formula; symmetry; case; functional; four phonon percent of heat carrying phonons scattering
BaCsSe₄V; P2₁/m, No. 11; 300 K; ML-r2SCAN+rVV10; 18
BiCsO₂; C2/c, No. 15; 300 K; ML-r2SCAN; 15
Cu₂O₈SnTi₂; Cm, No. 8; 300 K; ML-r2SCAN+U; 10
AgCsSe; I4₁22, No. 98; 300 K; ML-r2SCAN+rVV10; 19
KZn4SbP2; R-3m; at 300 K; ML-r2SCAN; 22
Li₂N₄NpPu; P2/m, No. 10; 300 K; ML-r2SCAN; 9
BiO₄Ru; C2/c, No. 15; 300 K; ML-r2SCAN; 8
Mn₂MoO₈W; Ima2, No. 46; 300 K; ML-r2SCAN+U; 10
BaTa2O6; Pbam; at 300 K; ML-r2SCAN; 10
Ag₂F₅Mo₃O₁₄Sm₃; P2₁/c, No. 14; 300 K; ML-r2SCAN; 18
Br₄Na₂Zn; Pnma, No. 62; 300 K; ML-r2SCAN+rVV10; 16
GdSc3O6; R-3m; at 300 K; ML-r2SCAN; 6
FeMg₆MnO₈; P4/mmm, No. 123; 300 K; ML-r2SCAN+U; 6
Ca₃Fe₄Mn₄O₁₆; P1̄, No. 2; 300 K; ML-r2SCAN+U; 5.8
FrMg₆N₈Sb₃; Pmc2₁, No. 26; 300 K; ML-r2SCAN; 6
Bi₂IO₄Tm; P4/mmm, No. 123; 300 K; ML-r2SCAN; 12